Estimated by a model fitted to DFT

At the surrogate r2SCAN+rVV10 level, P63/mmc BN(0001) on R-3c AlF3(0001) shows a work of separation of 0.22 J/m².
At the surrogate r2SCAN+rVV10 level, Re(0001) grown on Ta3N5(001) (remark: this method failed a lab check: work of separation) shows a work of separation of 2.9 J/m².
According to surrogate r2SCAN+rVV10, Na(100) grown on ZrAl3(001) has a work of separation of 1.06 J/m².
At the surrogate r2SCAN+rVV10 level, AlGaN2(010) [wurtzite (10-10)] grown on BaCO3(001) shows a work of separation of 1 J/m².
At the surrogate r2SCAN+rVV10 level, MoP(10-11) grown on LaTe(100) shows a work of separation of 1.88 J/m².
According to surrogate r2SCAN+rVV10, NbAu2(11-20) grown on HfGe2(010) has a work of separation of 3.25 J/m².
According to surrogate r2SCAN+rVV10, PdTe(0001) grown on SnSe(100) [Pnma] (remark: this method failed a lab check: work of separation) has a work of separation of 0.99 J/m².
At the surrogate r2SCAN+rVV10 level, ZrPtGe(100) grown on Pd7Se2(10-1) shows a work of separation of 4.21 J/m².
At the surrogate r2SCAN+rVV10 level, ErMg(111) grown on NdHg(111) shows a work of separation of 2.5 J/m².
At the surrogate r2SCAN+rVV10 level, HfC(100) grown on MnF2(100) (remark: this method failed a lab check: work of separation) shows a work of separation of 1.34 J/m².
At the surrogate r2SCAN+rVV10 level, tetragonal MoO2(100) grown on Pd2Si(11-21) shows a work of separation of 1.5 J/m².
According to surrogate r2SCAN+rVV10, R-3m PdCoO2(0001) on R-3c CaCO3(10-11) (remark: this method failed a lab check: work of separation) has a work of separation of 1.1 J/m².
According to surrogate r2SCAN+rVV10, Re(0001)/Ta2O5(110) (remark: this method failed a lab check: a work of adhesion's change between two substrates) has a work of separation of 1.64 J/m².
According to surrogate r2SCAN+rVV10, P4/mmm MnIr(112) on Imma BaAg2(121) has a work of separation of 2.29 J/m².
At the surrogate r2SCAN+rVV10 level, LaPt2(110) grown on LaH2(110) shows a work of separation of 2.25 J/m².
At the surrogate r2SCAN+rVV10 level, RuAl(110)/PbWO4(001) (remark: this method failed a lab check: a work of adhesion's change between two substrates) shows a work of separation of 1.13 J/m².
At the surrogate r2SCAN+rVV10 level, SrPd5(10-10) grown on Zn(0001) shows a work of separation of 3.05 J/m².
At the surrogate r2SCAN+rVV10 level, Mo3B2(100) grown on TaNi2(001) shows a work of separation of 5.38 J/m².
According to surrogate r2SCAN+rVV10, YPt2(111) grown on LiTl(111) has a work of separation of 2.08 J/m².
At the surrogate r2SCAN+rVV10 level, HfSiS(001) grown on TaMoN(001) shows a work of separation of 0.95 J/m².
At the surrogate r2SCAN+rVV10 level, Ir(111) grown on Na2Se(111) (remark: this method failed a lab check: work of separation) shows a work of separation of 0.83 J/m².
At the surrogate r2SCAN+rVV10 level, YGe(111) grown on AgCuS(010) (remark: this method failed a lab check: work of separation) shows a work of separation of 1.63 J/m².
At the surrogate r2SCAN+rVV10 level, trigonal La2O3(01-11) grown on MgI2(0001) shows a work of separation of 0.33 J/m².
According to surrogate r2SCAN+rVV10, Cr(110)/AlN(11−20) (remark: this method failed its lab check) has a work of separation of 2.6 J/m².